Rough figures, taken from calculations and perturbed at random.

The short answer is that the approximate r²SCAN+rVV10 with HSE06 band edges CBO (Bi$_{2}$Se$_{3}$ relative to CdSe) for R-3m Bi2Se3(0001) on P63mc CdSe(10-10) is about -0.79 eV.
With the approximate r²SCAN+rVV10 with HSE06 band edges functional, the CBO (InN relative to CaCd$_{2}$Sb$_{2}$) for CaCd$_{2}$Sb$_{2}$(10$\bar{1}$1) covered by InN(10$\bar{1}$0) works out to -1.26 eV.
The approximate r²SCAN+rVV10 with HSE06 band edges value of the CBO (IrF$_{3}$ relative to RbAlF$_{4}$) for RbAlF$_{4}$(001) covered by IrF$_{3}$(01$\bar{1}$2) is about -6.46 eV.
In the approximate r²SCAN+rVV10 with HSE06 band edges description of Fm-3m ZrO2(111) on 6H SiC(0001)B, the CBO (ZrO$_{2}$ relative to SiC) is about 0.91 eV.
The approximate r²SCAN+rVV10 with HSE06 band edges CBO (MgAl$_{2}$O$_{4}$ relative to Al$_{2}$O$_{3}$) for monoclinic Al$_{2}$O$_{3}$(100) covered by MgAl$_{2}$O$_{4}$(100) is 0.35 eV.
Approximate r²SCAN+rVV10 with HSE06 band edges | TeO$_{2}$(110) covered by AgGaS$_{2}$(101) | CBO (AgGaS$_{2}$ relative to TeO$_{2}$) | about -0.68 eV
Next is V$_{2}$MoO$_{8}$(010) covered by Ge(110), where approximate r²SCAN+rVV10 with HSE06 band edges puts the CBO (Ge relative to V$_{2}$MoO$_{8}$) at about 0.23 eV.
In this work, the CBO (TmOI relative to K$_{2}$O) for K$_{2}$O(111) covered by TmOI(001) (remark: 4f levels left out) at the approximate r²SCAN+rVV10 with HSE06 band edges level is about -2.2 eV.
Applied to Ba$_{5}$Sb$_{4}$(100) covered by K$_{2}$MgH$_{4}$(001), approximate r²SCAN+rVV10 with HSE06 band edges gives the CBO (K$_{2}$MgH$_{4}$ relative to Ba$_{5}$Sb$_{4}$) as about 2.28 eV.
[approximate r²SCAN+rVV10 with HSE06 band edges] The CBO (CdSe relative to InNbO$_{4}$) for InNbO$_{4}$(110) covered by cubic CdSe(110) is -1.46 eV.
The table lists the approximate r²SCAN+rVV10 with HSE06 band edges CBO (MgTi$_{2}$O$_{5}$ relative to Ta$_{3}$N$_{5}$) for Ta$_{3}$N$_{5}$(023) covered by MgTi$_{2}$O$_{5}$(023) as about 0.19 eV.
What does approximate r²SCAN+rVV10 with HSE06 band edges give for the CBO (LaAlO$_{3}$ relative to CaMg$_{2}$As$_{2}$) of CaMg$_{2}$As$_{2}$(0001) covered by rhombohedral LaAlO$_{3}$(01$\bar{1}$2)? 0.8 eV.
